Neural-network predictions (not simulated directly):

[ML-DFT-r2SCAN] AgTiF5 in C2/c, 300 K: four phonon percent of heat carrying phonons scattering = 27.1
[ML-r²SCAN+rVV10] BiOBr in Pnma, 300 K: four phonon percent of heat carrying phonons scattering = 12.7
[ML-r²SCAN+rVV10] CuBSe2F in P-1, 300 K: four phonon percent of heat carrying phonons scattering = 18.9
[ML-r²SCAN+U] Ca4TiMn4C7O24 in I4mm, 300 K: four phonon percent of heat carrying phonons scattering = 18.3
[ML-DFT-r2SCAN] PtSnO4 in I41md, 300 K: four phonon percent of heat carrying phonons scattering = 5.68
[ML-DFT-r2SCAN] SrTcO4 in P2/c, 300 K: four phonon percent of heat carrying phonons scattering = 9.2
[ML-r²SCAN+U] Gd3FeO6 in Cmc21, 300 K: four phonon percent of heat carrying phonons scattering = 5.03
[ML-DFT-r2SCAN] AgSnCrS4 in Imma, 300 K: four phonon percent of heat carrying phonons scattering = 9.0